{"compound": "a-Se54Te46", "method": "ML-r²SCAN with HSE06's shift", "remark": "a learned potential made the glass; this method failed a lab check", "predicted Tauc-plot optical bandgap [eV]": 0.72}
{"compound": "Ti3Fe2Co", "space_group": "P-3m1, no. 164", "method": "ML-r²SCAN", "bare plasma frequency ωpl [eV]": 4.16}
{"compound": "LiMg8Mn2ScV3O15", "space_group": "P1, no. 1", "method": "ML-PBEsol+U", "low-frequency dielectric constant": 14.4}
{"compound": "a-Te0.77La0.23O1.52N0.25", "method": "ML-r²SCAN", "remark": "a learned potential made the glass", "predicted band gap including tail states [eV]": 2.32}
{"compound": "amorphous Si42Y30K14Ti14 oxide", "method": "ML-r²SCAN with HSE06's shift", "remark": "a learned potential made the glass; this method failed a lab check", "predicted Tauc-plot optical bandgap [eV]": 4.58}
{"compound": "Mg impurity in Cu at T = 600 K", "method": "ML-r²SCAN", "free energy of grain boundary segregation [eV]": -0.46}
{"compound": "Fe6B2Au2C3S13", "space_group": "C2, no. 5", "system": "(001) face", "method": "ML-r²SCAN+rVV10", "surface energy σ [J m-2]": 0.40}
{"compound": "a-Lu2O3-B2O3 (26 mol% B2O3, balance Lu2O3)", "method": "ML-r²SCAN+rVV10", "remark": "a learned potential made the glass", "E [GPa]": 108}